All values below are estimates from a machine-learned model of what the named method would give, not calculations or measurements. Some random noise has been added.

The ML-HSE06 prediction for the binding energy (separated minus paired, all defects neutral) of the nearest-neighbour pair of interstitial Cr and a single Li interstitial in SiGe, ordered as zinc blende (the real alloy is random) is 0.9 eV.
According to ML-r2SCAN, the impurity-modified work of separation for the Nb(110)/MgO(001) (rock salt structure) junction incorporating 7.1 atoms/nm² of Cl (remark: not checked against measurements) equals 0.2 J/m².
The predicted dopant segregation energy for an interstitial Pd atom at the junction of amorphous Ga2O3 and Si(001) (remark: an idealized interface; a learned potential made the glass), using ML-r2SCAN, is -0.7 eV.
Checked the ML-HSE06 pair binding energy for an interstitial Hf atom and Al at an interstitial site in adjacent positions in the TiO2 (I41/amd) lattice (remark: all defects neutral) and got -0.80 eV.
The incremental binding energy (separate cluster and interstitial minus the combined complex, all neutral) that ML-HSE06 assigns to the Si2V complex in germanium after capturing an interstitial Cl atom is 2.8 eV.
Checked the ML-HSE06 overall binding energy for a dopant-vacancy complex of composition Bi3PV in Ge (remark: all defects neutral) and got about 6.19 eV.
Applied to Cu2O (Pn-3m) with S on the O sublattice sitting right next to F at an interstitial site, ML-HSE06 gives the neutral-pair binding energy as 0.6 eV.
Method: ML-r2SCAN; property: best-site segregation energy (interface minus semiconductor interior); structure: one Zn atom in an interstitial position in the interfacial region of Mo8P5/Si(111) (remark: an idealized interface); value: -2.5 eV.
Entry for one Cl atom in place of a host Si atom immediately neighbouring substitutional vanadium in Si: ML-HSE06 defect-pair binding energy (all species neutral, positive for attraction) = 2.37 eV.
The predicted binding energy (neutral pair relative to its separate neutral parts, positive if bound) for the nearest-neighbour configuration of a single Zr interstitial and the Mg_Mo substitutional defect in bulk 2H-MoS2, using ML-HSE06, is about 2.6 eV.
In the case of Mn at a site normally held by Ge immediately neighbouring the Sb-on-Si substitution in SiGe, ordered as zinc blende (the real alloy is random), the pair stabilization energy (energy saved by combining two neutral defects into a neutral complex) from ML-HSE06 is 2.2 eV.
For an extra Ti atom between lattice sites at the interface of Ti2Cu3 on Si(110) (remark: an idealized interface), ML-r2SCAN gives the segregation energy per atom (most stable interface position minus a position inside the semiconductor) as -1.71 eV.
